Machine-learning estimates for possibly hypothetical materials

We ran ML-r²SCAN+rVV10 on CsLiCdGeTe4 in I222 and found that its bulk modulus B_0 is 18.7 GPa.